Surrogate-model predictions

Crystal & Symmetry & Case & Functional & Remark & Result \\
\hline
4H-silicon carbide & - & Be(Si)–O(Si) center & ML-predicted HSE06 & - & binding energy (positive if they attract) (Be_Si(-2) + O_Si(+1) → Be_Si–O_Si(-1)) 1.53 eV \\
gallium nitride & - & Br(N)–W(Ga) center & ML-HSE06 & shallow levels aren't counted & transition level above valence band (+2/+1) 2.7 eV \\
gallium oxide & C2/m, No. 12 & diffusion of interstitial silver, β-phase, q = +2 & ML-r2SCAN & - & migration barrier 0.29 eV \\
monoclinic hafnium oxide & P2_1/c, No. 14 & Ag(Hf)–O(i) center & ML-estimated HSE06 & shallow levels aren't counted & transition level above valence band (+1/0) 0.97 eV \\
α-quartz silica & P3_221, No. 154 & Cu(i)–K(i) center & ML-HSE06 & - & binding energy (positive if they attract) (between neutral defects) 4.17 eV \\
alpha-alumina & - & Ge(Al)–Nb(Al) center & ML-predicted HSE06 & - & binding energy (positive if they attract) (between neutral defects) 0.98 eV \\
aluminum nitride & - & Si(Al)–C(i) center & estimated HSE06 & - & binding energy (positive if they attract) (Si_Al(+1) + C_i(-1) → Si_Al–C_i(0)) 1.25 eV \\
monoclinic zirconia & - & V(Zr)–Cr(i) center & ML-estimated HSE06 & - & binding energy (positive if they attract) (v_Zr(-4) + Cr_i(+2) → v_Zr–Cr_i(-2)) 3.99 eV \\